| Formula | Theory | Remark | Vth shift [V] |
|---|---|---|---|
| amorphous SiO2/HfO2 with an oxide layer of Bi, at 3.6×10¹⁴ cations/cm² | ML-DFT (r2SCAN) | a learned potential made the glass; this method failed a lab check; the HfO2 is largely crystalline | -0.719 |
| amorphous SiO2/HfO2 with an oxide layer of 75% B and 25% Nb | ML-DFT (r2SCAN) | a learned potential made the glass; this method failed a lab check; the HfO2 is largely crystalline | -0.137 |
| a-SiO2/(Tb,W)Ox/a-HfO2 (Tb:W = 75:25 in the interlayer) | ML-DFT (r2SCAN) | a learned potential made the glass; this method failed a lab check; the HfO2 is largely crystalline | -0.287 |
| amorphous SiO2/HfO2 with an oxide layer of 75% Si and 25% Sn | ML-DFT (r2SCAN) | a learned potential made the glass; this method failed a lab check; the HfO2 is largely crystalline | -0.142 |
| a-SiO2/(Pa,Ta)Ox/a-HfO2 (interlayer with Pa:Ta = 50:50 and 10.9×10¹⁴ cations cm⁻²) | ML-DFT (r2SCAN) | a learned potential made the glass; this method failed a lab check; the HfO2 is largely crystalline | -0.208 |
| amorphous SiO2/HfO2 with an oxide layer of Sr, at 10.9×10¹⁴ cations/cm² | ML-DFT (r2SCAN) | a learned potential made the glass; this method failed a lab check; the HfO2 is largely crystalline | -1.148 |
| stack with Bi oxide between amorphous SiO2 and amorphous HfO2 | ML-DFT (r2SCAN) | a learned potential made the glass; this method failed a lab check; the HfO2 is largely crystalline | -0.719 |
| a-SiO2/(P,Sr)Ox/a-HfO2 (P:Sr = 50:50 in the interlayer) | ML-DFT (r2SCAN) | a learned potential made the glass; this method failed a lab check; the HfO2 is largely crystalline | -0.692 |
| a-SiO2/(Pb,V)Ox/a-HfO2 (Pb:V = 75:25 in the interlayer) | ML-DFT (r2SCAN) | a learned potential made the glass; this method failed a lab check; the HfO2 is largely crystalline | -0.756 |
| a-SiO2/(Mo,Ca)Ox/a-HfO2 (Mo:Ca = 75:25 in the interlayer) | ML-DFT (r2SCAN) | a learned potential made the glass; this method failed a lab check; the HfO2 is largely crystalline | -0.419 |
| amorphous SiO2/HfO2 with an oxide layer of 50% Cs and 50% V | ML-DFT (r2SCAN) | a learned potential made the glass; this method failed a lab check; the HfO2 is largely crystalline | -1.273 |
| a-SiO2/(Tm,Lu)Ox/a-HfO2 (Tm:Lu = 75:25 in the interlayer) | ML-DFT (r2SCAN) | a learned potential made the glass; this method failed a lab check; the HfO2 is largely crystalline | -0.243 |
| a-SiO2/(Mo,In)Ox/a-HfO2 (Mo:In = 75:25 in the interlayer) | ML-DFT (r2SCAN) | a learned potential made the glass; this method failed a lab check; the HfO2 is largely crystalline | -0.233 |
| a-SiO2/(Zr,Gd)Ox/a-HfO2 (Zr:Gd = 75:25 in the interlayer) | ML-DFT (r2SCAN) | a learned potential made the glass; this method failed a lab check; the HfO2 is largely crystalline | -0.167 |
| a-SiO2/(P,Nb)Ox/a-HfO2 (P:Nb = 50:50 in the interlayer) | ML-DFT (r2SCAN) | a learned potential made the glass; this method failed a lab check; the HfO2 is largely crystalline | -0.392 |
| a-SiO2/(W,Li)Ox/a-HfO2 (W:Li = 75:25 in the interlayer) | ML-DFT (r2SCAN) | a learned potential made the glass; this method failed a lab check; the HfO2 is largely crystalline | -0.494 |
| a-SiO2/(Sc,Te)Ox/a-HfO2 (Sc:Te = 75:25 in the interlayer) | ML-DFT (r2SCAN) | a learned potential made the glass; this method failed a lab check; the HfO2 is largely crystalline | -0.282 |
| amorphous SiO2/HfO2 with an oxide layer of 50% Lu and 50% Ta | ML-DFT (r2SCAN) | a learned potential made the glass; this method failed a lab check; the HfO2 is largely crystalline | -0.075 |
| a-SiO2/(Mo,Pa)Ox/a-HfO2 (Mo:Pa = 75:25 in the interlayer) | ML-DFT (r2SCAN) | a learned potential made the glass; this method failed a lab check; the HfO2 is largely crystalline | -0.256 |
| a-SiO2/(In,Ba)Ox/a-HfO2 (In:Ba = 75:25 in the interlayer) | ML-DFT (r2SCAN) | a learned potential made the glass; this method failed a lab check; the HfO2 is largely crystalline | -0.603 |
| a-SiO2/(Ti,Y)Ox/a-HfO2 (Ti:Y = 75:25 in the interlayer) | ML-DFT (r2SCAN) | a learned potential made the glass; this method failed a lab check; the HfO2 is largely crystalline | -0.119 |
| a-SiO2/(Na,Ba)Ox/a-HfO2 (Na:Ba = 75:25 in the interlayer) | ML-DFT (r2SCAN) | a learned potential made the glass; this method failed a lab check; the HfO2 is largely crystalline | -1.575 |
| amorphous SiO2/HfO2 with an oxide layer of 50% La and 50% Zr | ML-DFT (r2SCAN) | a learned potential made the glass; this method failed a lab check; the HfO2 is largely crystalline | -0.400 |
| a-SiO2/(Nb,Po)Ox/a-HfO2 (Nb:Po = 75:25 in the interlayer) | ML-DFT (r2SCAN) | a learned potential made the glass; this method failed a lab check; the HfO2 is largely crystalline | -0.645 |